Surrogate-model predictions

With ML-estimated HSE06, we obtain for Ba(i) in the +2 charge state in ZrO2 [P21/c] (monoclinic) a diffusion barrier of 2 eV. With ML-HSE06, we obtain for Zr substituting Ga and migrating via a Ga vacancy carrying total charge -2 in GaN (wurtzite) a migration enthalpy of 2.45 eV. Calculations on the Cr interstitial in charge state 0 in BN [P63/mmc] (hexagonal) with ML-estimated r2SCAN yield a kinetic barrier to long-range diffusion of 0.22 eV. Calculations on Al_i [+1] in ZnTe (zinc-blende) with estimated r2SCAN yield a long-range migration barrier of 0.86 eV. Calculations on H in interstitial configuration, q = +1 in SiO2 [P3221] (α-quartz) with surrogate HSE06 yield a rate-limiting migration barrier of 0.5 eV. With estimated r2SCAN, we obtain for N interstitial [-1] in Y2O3 [Ia-3] (bixbyite) a migration enthalpy of 1.56 eV. With estimated r2SCAN, we obtain for interstitial cobalt diffusion in La2O3 [P-3m1] (hexagonal, charge -1) a migration energy of 0.8 eV. With estimated HSE06, we obtain for B interstitial [+3] in SiGe, ordered as zinc blende (the real alloy is random) a diffusion barrier of 0.7 eV. Calculations on P on the O site paired with a O vacancy carrying total charge +1 in Al2O3 (corundum) with estimated HSE06 yield a migration enthalpy of 2.69 eV. Calculations on N on the O site paired with a O vacancy in charge state +3 in HfSiO4 (zircon-type) with ML-r2SCAN yield a hopping barrier for long-range diffusion of 2.03 eV. Calculations on the Zn interstitial [+2] in zircon, ZrSiO4 with estimated r2SCAN yield a hopping barrier for long-range diffusion of 0.12 eV. Calculations on Ga in interstitial configuration with charge +3 in WS2 (bulk 2H) with ML-predicted r2SCAN yield a rate-limiting migration barrier of 1.04 eV.